Machine-learning estimates, not calculations

compound, functional, work of separation [J/m²]
P63/mmc Mg(10-10) on I41/amd MoB(001), ML-r²SCAN+rVV10, 2.48
BaAg5(11-21)/V3Ge(100) junction, ML-r²SCAN+rVV10, 2.1